Calculated results with some random noise added

{"formula": "o-HfO2", "sg": "Pca21, #29", "case": "Y_Hf-H_i complex", "xc": "approximate HSE06", "binding energy (positive if they attract) (Y_Hf(0) + H_i(+1) → Y_Hf–H_i(+1)) [eV]": 0.21}